Estimates for ideal, clean interfaces

crystal  theory  remark  W_sep [J/m²]
Ti6Ge5 (010)/RbTmO2 (10-14) interface  ML-predicted r²SCAN+rVV10  this method failed a lab check: work of separation  1.42